Output of a DFT surrogate for materials that may not exist (not calculations):

Pt(111)/YSi(010) interface
functional: ML-r2SCAN+rVV10
remark: this method failed a lab check
separation work: 3.96 J/m²

TiAl(101)/WO$_{3}$(001) interface
functional: ML-r2SCAN+rVV10
remark: this method failed a lab check
separation work: 2.30 J/m²

Sc(0001)/YAlO$_{3}$(001) interface
functional: ML-r2SCAN+rVV10
remark: this method failed a lab check
separation work: 2.36 J/m²

Ag(001) on Si-ended Mo3Si(110) (A15 structure)
functional: ML-r2SCAN+rVV10
remark: this method failed a lab check
separation work: 2.19 J/m²

Zn(0001)/graphite-structured C(0001) interface
functional: ML-r2SCAN+rVV10
remark: this method failed a lab check
separation work: 0.40 J/m²

Ba(110)/Y-terminated YB$_{2}$(11−21) interface
functional: ML-r2SCAN+rVV10
remark: this method failed a lab check
separation work: 1.21 J/m²

Os(0001) on BaSO4(001) (baryte structure)
functional: ML-r2SCAN+rVV10
remark: this method failed a lab check
separation work: 0.58 J/m²

TiN(001)/Nb$_{2}$O$_{5}$(111) interface
functional: ML-r2SCAN+rVV10
remark: this method failed a lab check
separation work: 1.38 J/m²

Pt(111)/LiGaO$_{2}$(010) interface
functional: ML-r2SCAN+rVV10
remark: this method failed a lab check
separation work: 1.46 J/m²

Sr(111)/Zr-terminated SrZrO$_{3}$(101) interface
functional: ML-r2SCAN+rVV10
remark: this method failed a lab check
separation work: 1.23 J/m²

Be(0001)/Mg-terminated KMgF$_{3}$(001) interface
functional: ML-r2SCAN+rVV10
remark: this method failed a lab check
separation work: 0.32 J/m²

Au(111)/TiSi(210) interface
functional: ML-r2SCAN+rVV10
remark: this method failed a lab check
separation work: 2.51 J/m²